Estimated by a model fitted to DFT

Within ML-HSE06, substitutional chlorine on the carbon site next to substitutional nitrogen on the carbon site (ClC–NC) in 4H-SiC is found to have a pairing energy for neutral defects (isolated defects minus complex) of 1.12 eV. Within ML-predicted HSE06, B on Si's site next to Fe on Si's site in diamond cubic Si (Fd-3m) (remark: shallow levels aren't counted) is found to have a donor level (1+/0) below E_c of 1.11 eV. Within estimated HSE06, substitutional manganese on the hafnium site next to substitutional selenium on the oxygen site (MnHf–SeO) in o-HfO2 (Pca2_1) is found to have a pairing energy for Fermi energy at the conduction band edge (isolated defects minus complex) of 0.47 eV. Substitutional calcium on the scandium site next to an interstitial nitrogen atom (Ca_Sc–N_i) in C-type Sc2O3 was studied in ML-predicted HSE06 (remark: shallow levels aren't counted), where its transition level (3-/4-) above E_v equals 4.77 eV. Within ML-estimated HSE06, C on O's site next to Se on O's site in rutile TiO2 (P42/mnm) is found to have a pairing energy for C_O^{••••} + Se_O^{×} → (C_O–Se_O)^{••••} (isolated defects minus complex) of 0.44 eV. Within surrogate HSE06, substitutional beryllium on the germanium site next to substitutional beryllium on the germanium site (BeGe–BeGe) in zinc blende SiGe (ordered alloy) is found to have a pairing energy for Fermi energy at the valence band edge (isolated defects minus complex) of -0.23 eV. Substitutional strontium on the gallium site next to substitutional zinc on the gallium site (SrGa–ZnGa) in 3C-GaP was studied in ML-estimated HSE06, where its pairing energy for Sr_Ga^{×} + Zn_Ga′ → (Sr_Ga–Zn_Ga)′ (isolated defects minus complex) equals 0.23 eV. Sn_i diffusion in zinc blende ZnSe (F-43m) (+1 charge state) was studied in ML-predicted r²SCAN, where its migration barrier equals 0.74 eV.